Estimated by a model fitted to DFT

[surrogate r²SCAN+rVV10] ZrS2(0001) [P-3m1] grown on Ga2O3(0001) [R-3c]: ideal work of separation = 0.36 J m⁻²
[surrogate r²SCAN+rVV10] Pbam Y4C5(010) on P21/m HfSe3(001) (remark: this method failed a lab check: work of separation): ideal work of separation = 1.86 J m⁻²
[surrogate r²SCAN+rVV10] LaPd3(110) [Pm-3m] grown on Y4C5(010) [Pbam]: ideal work of separation = 2.87 J m⁻²
[surrogate r²SCAN+rVV10] Ag2F(01-11) [P-3m1] grown on YCuS2(100) [Pnma] (remark: this method failed a lab check: work of separation): ideal work of separation = 1.76 J m⁻²
[surrogate r²SCAN+rVV10] YbIn(100) [Pm-3m] grown on Zr2Ni(110) [I4/mcm]: ideal work of separation = 2.94 J m⁻²
[surrogate r²SCAN+rVV10] Li(100) [Im-3m] grown on CuRhO2(01-12) [R-3m] (remark: this method failed a lab check: work of separation): ideal work of separation = 2.66 J m⁻²
[surrogate r²SCAN+rVV10] YPt3(100) [Pm-3m] grown on Nb4N5(100) [I4/m]: ideal work of separation = 2.86 J m⁻²
[surrogate r²SCAN+rVV10] K2PtS2(011) [Immm] grown on Th2N2Te(101) [I4/mmm]: ideal work of separation = 0.59 J m⁻²
[surrogate r²SCAN+rVV10] P-3m1 PtTe2(0001) on P63/mmc Ta2GaC(0001): ideal work of separation = 2.16 J m⁻²
[surrogate r²SCAN+rVV10] R32 Ni3Se2(10-11) on Pnma TiB(001): ideal work of separation = 3.02 J m⁻²
[surrogate r²SCAN+rVV10] RbErO2(10-14) [R-3m] grown on La3TaO7(110) [Cmcm]: ideal work of separation = 1.25 J m⁻²
[surrogate r²SCAN+rVV10] WB(001) [I41/amd] grown on ZnSb2O6(100) [P42/mnm] (remark: this method failed a lab check: work of separation): ideal work of separation = 2.04 J m⁻²
[surrogate r²SCAN+rVV10] PtSe2(0001) [P-3m1] grown on IrO2(100) [P42/mnm]: ideal work of separation = 0.67 J m⁻²
[surrogate r²SCAN+rVV10] LaS(100) [Fm-3m] grown on Re(10-10) [P63/mmc]: ideal work of separation = 2.16 J m⁻²
[surrogate r²SCAN+rVV10] CoPt(001) [P4/mmm] grown on CuAlTe2(103) [I-42d] (remark: this method failed a lab check: work of separation): ideal work of separation = 2.47 J m⁻²
[surrogate r²SCAN+rVV10] Ta2C(01-11) [P-3m1] grown on ZrPtGe(001) [Pnma]: ideal work of separation = 3.39 J m⁻²
[surrogate r²SCAN+rVV10] F-43m AlP(100) on Pnma Bi2S3(100): ideal work of separation = 0.65 J m⁻²
[surrogate r²SCAN+rVV10] Na3Sb(0001) [P63/mmc] grown on CaGeN2(101) [I-42d]: ideal work of separation = 1.2 J m⁻²
[surrogate r²SCAN+rVV10] PdGa(100) [P213] grown on KF(100) [Fm-3m] (remark: this method failed a lab check: work of separation): ideal work of separation = 0.39 J m⁻²
[surrogate r²SCAN+rVV10] TaB(001) [Cmcm] grown on Tm(0001) [P63/mmc]: ideal work of separation = 3.76 J m⁻²
[surrogate r²SCAN+rVV10] TiSi2(021) [Cmcm] grown on Ta2GaC(0001) [P63/mmc]: ideal work of separation = 4.15 J m⁻²
[surrogate r²SCAN+rVV10] Sb(0001) on HfO2(100) (polar orthorhombic hafnia structure) (remark: this method failed a lab check: a work of adhesion's change between two substrates): ideal work of separation = 0.36 J m⁻²
[surrogate r²SCAN+rVV10] ScNi2(100) [Fd-3m] grown on YPd3(111) [Pm-3m]: ideal work of separation = 3.38 J m⁻²
[surrogate r²SCAN+rVV10] ScVO4(101) [I41/amd] grown on ZnAs(001) [Pbca]: ideal work of separation = 0.63 J m⁻²